BiMnF6 (space group C2/m) was studied in ML-r²SCAN+U, where its hole mass equals 2.04 m_e.